Approximate values from a learned model:

[ML-r²SCAN+rVV10] CsGdS2 (space group R-3m, rhombohedral): second-order elastic constant C44 = 28 GPa
[ML-r²SCAN] Si2Sc2O7 (space group Fd-3m, cubic): second-order elastic constant C44 = 155 GPa
[ML-r²SCAN] Hf2Fe2GeSiC (space group Cm, monoclinic): second-order elastic constant C44 = 121 GPa
[ML-r²SCAN] BTi4N3 (space group P63/mmc, hexagonal): second-order elastic constant C44 = 175 GPa
[ML-r²SCAN] Ir3RhCu2Ni3 (space group Amm2, orthorhombic): second-order elastic constant C44 = 116 GPa
[ML-r²SCAN] Ca3Sc4Al9Ga2Au12 (space group C2/m, monoclinic): second-order elastic constant C44 = 47 GPa
[ML-r²SCAN] YHfIn4Bi6 (space group P-4, tetragonal): second-order elastic constant C44 = 15 GPa
[ML-r²SCAN] Ba2GdReO6 (space group Pmmm, orthorhombic): second-order elastic constant C44 = 55 GPa
[ML-r²SCAN] AgAl5Nb4O18 (space group Cm, monoclinic): second-order elastic constant C44 = 56 GPa
[ML-r²SCAN+rVV10] Na3Ce2NpS6 (space group Cm, monoclinic): second-order elastic constant C44 = 26 GPa
[ML-r²SCAN] K5Na9CdAu4S10 (space group C2221, orthorhombic): second-order elastic constant C44 = 11 GPa
[ML-r²SCAN] Na5Zn5C2O8 (space group C2/m, monoclinic): second-order elastic constant C44 = 24 GPa
[ML-r²SCAN] ordered Ba0.5Sr0.5Ir5 (space group Pmmm, orthorhombic): second-order elastic constant C44 = 99 GPa
[ML-r²SCAN] La3IrIn5 (space group P-62m, hexagonal): second-order elastic constant C44 = 53 GPa
[ML-r²SCAN] BiGaO3 (space group P41): second-order elastic constant C44 = 47 GPa
[ML-r²SCAN] ScNiMg2 (space group Cmcm): second-order elastic constant C44 = 41 GPa
[ML-r²SCAN+U] Ca2CeNbO6 (space group C2/m, monoclinic): second-order elastic constant C44 = 58 GPa
[ML-r²SCAN+rVV10 and r²SCAN] Al5Sb3Se3 (space group Pmm2, orthorhombic): second-order elastic constant C44 = 24 GPa
[ML-r²SCAN+rVV10 and r²SCAN] Al5As3S3 (space group Pmm2): second-order elastic constant C44 = 33 GPa
[ML-r²SCAN] Y5CsS4 (space group C2/m): second-order elastic constant C44 = 35 GPa
[ML-r²SCAN] La2OPt3Si4 (space group P-4m2, tetragonal): second-order elastic constant C44 = 78 GPa
[ML-r²SCAN] Ta4LaIr3 (space group I4/mmm): second-order elastic constant C44 = 52 GPa
[ML-r²SCAN] Ru2Ga5Ge (space group Pnnm, orthorhombic): second-order elastic constant C44 = 72 GPa
[ML-r²SCAN+rVV10] Zr2O3Te (space group Pmn21, orthorhombic): second-order elastic constant C44 = 21 GPa
[ML-r²SCAN] Sc6Ge2BiS3 (space group C2/m, monoclinic): second-order elastic constant C44 = 66 GPa
[ML-r²SCAN] Pd5Tl (space group C2/m): second-order elastic constant C44 = 56 GPa
[ML-r²SCAN] Hf3Zn7InBi6Pd3 (space group I4/mmm, tetragonal): second-order elastic constant C44 = 21 GPa
[ML-r²SCAN] LaCr2Se3 (space group P-3m1, trigonal): second-order elastic constant C44 = 36 GPa
[ML-r²SCAN] Ti3PdZr2C (space group P-62m, hexagonal): second-order elastic constant C44 = 47 GPa
[ML-r²SCAN] LaMnSb2Pd2Au3 (space group Ima2): second-order elastic constant C44 = 27 GPa
[ML-r²SCAN] Ti2Ni6P8PtW2 (space group P63/mmc, hexagonal): second-order elastic constant C44 = 91 GPa
[ML-r²SCAN] La2GeRh2 (space group Cmcm, orthorhombic): second-order elastic constant C44 = 13 GPa